Properties predicted by machine learning (not first-principles results)

ML-r2SCAN+rVV10 gives bilayer GeS2 (remark: this method failed a lab check) a separation energy per unit area of 0.243 J m⁻².
ML-r2SCAN+rVV10 predicts that BL AlSiTe3 (remark: this method failed a lab check) has a separation energy per unit area of 0.246 J m⁻².
ML-r2SCAN+rVV10 gives BL HfOI2 (remark: this method failed a lab check) a separation energy per unit area of 0.244 J m⁻².
ML-r2SCAN+rVV10 gives BL SrBr2O4 (remark: this method failed a lab check) a separation energy per unit area of 0.370 J m⁻².
ML-r2SCAN+rVV10 gives bilayer CrCu2Se4 (remark: this method failed a lab check) a separation energy per unit area of 0.354 J m⁻².
ML-r2SCAN+rVV10 predicts that BL Ag2As4Te3Cl2 (remark: this method failed a lab check) has a separation energy per unit area of 0.330 J m⁻².
ML-r2SCAN+rVV10 gives bilayer AtTe2I (remark: this method failed a lab check) a separation energy per unit area of 0.262 J m⁻².
ML-r2SCAN+rVV10 gives bilayer TaReTe4 (remark: this method failed a lab check) a separation energy per unit area of 0.347 J m⁻².
ML-r2SCAN+rVV10 gives BL BiSbS3 (remark: this method failed a lab check) a separation energy per unit area of 0.276 J m⁻².
ML-r2SCAN+rVV10 gives bilayer FeTe (remark: this method failed a lab check) a separation energy per unit area of 0.324 J m⁻².
ML-r2SCAN+rVV10 predicts that BL Nb3TeCl7 (remark: this method failed a lab check) has a separation energy per unit area of 0.235 J m⁻².
ML-r2SCAN+rVV10 gives BL CoPS3 (remark: this method failed a lab check) a separation energy per unit area of 0.294 J m⁻².
ML-r2SCAN+rVV10 predicts that BL NbTe3 (remark: this method failed a lab check) has a separation energy per unit area of 0.409 J m⁻².
ML-r2SCAN+rVV10 predicts that bilayer SiCr2S4 (remark: this method failed a lab check) has a separation energy per unit area of 0.327 J m⁻².
ML-r2SCAN+rVV10 gives BL CaI2 (remark: this method failed a lab check) a separation energy per unit area of 0.163 J m⁻².
ML-r2SCAN+rVV10 predicts that BL NiI2 (remark: this method failed a lab check) has a separation energy per unit area of 0.228 J m⁻².